Output of a DFT surrogate for known or invented materials (not calculations):

We ran ML-r²SCAN on amorphous SiLaMgO$_{x}$ (Si:La:Mg = 55:31:14) (remark: a learned potential made the glass) and found that its estimated E$_{g}$ including tail states is 4.51 eV.
When amorphous Ge–Si–Se–S (9 at.% Ge, 18 at.% Si, 49 at.% Se and 24 at.% S) is calculated with ML-HSE06 (remark: a learned potential made the glass), the estimated electronic band gap ignoring tail states is 2.79 eV.
We ran ML-r²SCAN on amorphous YSiAlO$_{x}$ (Y:Si:Al = 62:20:18) (remark: a learned potential made the glass) and found that its estimated E$_{g}$ including tail states is 4.37 eV.
We ran ML-HSE06 on amorphous Ge–Sb–Se–S (28 at.% Ge, 19 at.% Sb, 5 at.% Se and 48 at.% S) (remark: a learned potential made the glass) and found that its estimated electronic band gap ignoring tail states is 2.10 eV.
We ran ML-r²SCAN on amorphous YSiTiO$_{x}$ (Y:Si:Ti = 45:30:25) (remark: a learned potential made the glass) and found that its estimated E$_{g}$ including tail states is 3.45 eV.
We ran ML-HSE06 on amorphous Si77Mg16Mo7 oxynitride with 40% N (remark: a learned potential made the glass) and found that its estimated E$_{g}$ including tail states is 3.43 eV.
When amorphous Mg52Al27Ta12Si9 oxide is calculated with ML-r²SCAN (remark: a learned potential made the glass), the estimated E$_{g}$ including tail states is 4.03 eV.
When amorphous Si-Nb-O-N (cation ratio Si:Nb = 87:13, N/(N+O) = 0.19) is calculated with ML-r²SCAN (remark: a learned potential made the glass), the estimated E$_{g}$ including tail states is 2.31 eV.
When amorphous Ge–Te–Se (28 at.% Ge, 53 at.% Te and 19 at.% Se) is calculated with ML-r2SCAN+D3 (remark: a learned potential made the glass), the estimated electronic band gap ignoring tail states is 1.05 eV.
When amorphous As55Sn45 oxynitride with 39% N is calculated with ML-r²SCAN (remark: a learned potential made the glass), the estimated E$_{g}$ including tail states is 2.02 eV.
We ran ML-r2SCAN+D3 on amorphous Sb–Se (45 at.% Sb and 55 at.% Se) (remark: a learned potential made the glass) and found that its estimated electronic band gap ignoring tail states is 1.34 eV.
When amorphous Ge–Sb–Se (16 at.% Ge, 13 at.% Sb and 71 at.% Se) is calculated with ML-r2SCAN+D3 (remark: a learned potential made the glass), the estimated electronic band gap ignoring tail states is 1.59 eV.
We ran ML-HSE06 on amorphous Ti-Si-O-N (cation ratio Ti:Si = 72:28, N/(N+O) = 0.33) (remark: a learned potential made the glass) and found that its estimated E$_{g}$ including tail states is 2.84 eV.
When amorphous AlTaSiO$_{x}$ (Al:Ta:Si = 50:28:22) is calculated with ML-r²SCAN (remark: a learned potential made the glass), the estimated E$_{g}$ including tail states is 3.82 eV.
When amorphous V83Si17 oxide is calculated with ML-r²SCAN (remark: a learned potential made the glass), the estimated E$_{g}$ including tail states is 2.62 eV.
We ran ML-HSE06 on amorphous Ge–As–Te–Se (25 at.% Ge, 19 at.% As, 33 at.% Te and 23 at.% Se) (remark: a learned potential made the glass) and found that its estimated electronic band gap ignoring tail states is 1.54 eV.
We ran ML-r²SCAN on amorphous MgGeO$_{x}$ (Mg:Ge = 55:45) (remark: a learned potential made the glass) and found that its estimated E$_{g}$ including tail states is 3.54 eV.
When amorphous TaSiLaO$_{x}$ (Ta:Si:La = 51:30:19) is calculated with ML-r²SCAN (remark: a learned potential made the glass), the estimated E$_{g}$ including tail states is 3.90 eV.
We ran ML-HSE06 on amorphous gallium tantalum oxide (Ta/(Ga+Ta) = 0.19) (remark: a learned potential made the glass) and found that its estimated E$_{g}$ including tail states is 4.49 eV.
We ran ML-HSE06 on amorphous silicon magnesium oxide (Mg/(Si+Mg) = 0.07) (remark: a learned potential made the glass) and found that its estimated E$_{g}$ including tail states is 6.00 eV.
We ran ML-r2SCAN+D3 on amorphous Ga–As–Sb–Te (8 at.% Ga, 4 at.% As, 68 at.% Sb and 20 at.% Te) (remark: a learned potential made the glass) and found that its estimated electronic band gap ignoring tail states is 0.98 eV.
We ran ML-HSE06 on amorphous Al–Ge–Se–S (26 at.% Al, 10 at.% Ge, 50 at.% Se and 14 at.% S) (remark: a learned potential made the glass) and found that its estimated electronic band gap ignoring tail states is 2.80 eV.
We ran ML-r²SCAN on amorphous SiAlLaO$_{x}$ (Si:Al:La = 63:21:16) (remark: a learned potential made the glass) and found that its estimated E$_{g}$ including tail states is 4.37 eV.
When amorphous Sb–Se–S (36 at.% Sb, 58 at.% Se and 6 at.% S) is calculated with ML-HSE06 (remark: a learned potential made the glass), the estimated electronic band gap ignoring tail states is 1.76 eV.
When amorphous SiYAlO$_{x}$ (Si:Y:Al = 51:28:21) is calculated with ML-HSE06 (remark: a learned potential made the glass), the estimated E$_{g}$ including tail states is 5.75 eV.
We ran ML-r²SCAN on amorphous Si52Ti32Al16 oxide (remark: a learned potential made the glass) and found that its estimated E$_{g}$ including tail states is 3.14 eV.
We ran ML-r2SCAN+D3 on amorphous Ge–Sb–Te–Se (4 at.% Ge, 10 at.% Sb, 13 at.% Te and 73 at.% Se) (remark: a learned potential made the glass) and found that its estimated electronic band gap ignoring tail states is 1.21 eV.
When amorphous MgSiTaO$_{x}$ (Mg:Si:Ta = 47:44:9) is calculated with ML-HSE06 (remark: a learned potential made the glass), the estimated E$_{g}$ including tail states is 5.37 eV.
When amorphous As69Al31 oxide is calculated with ML-HSE06 (remark: a learned potential made the glass), the estimated E$_{g}$ including tail states is 4.67 eV.
When amorphous silicon lanthanum oxide (La/(Si+La) = 0.22) is calculated with ML-HSE06 (remark: a learned potential made the glass), the estimated E$_{g}$ including tail states is 5.83 eV.
When amorphous Si-Al-O-N (cation ratio Si:Al = 97:3, N/(N+O) = 0.29) is calculated with ML-HSE06 (remark: a learned potential made the glass), the estimated E$_{g}$ including tail states is 4.78 eV.
When amorphous SiYO$_{x}$ (Si:Y = 68:32) is calculated with ML-r²SCAN (remark: a learned potential made the glass), the estimated E$_{g}$ including tail states is 4.73 eV.